Cu2Ti5O11 (P-1) | ML-DFT-HSE06 | predicted band gap 2.4 eV
K₂SeSO₇ (P1) | ML-DFT-r2SCAN | electronic permittivity 2.3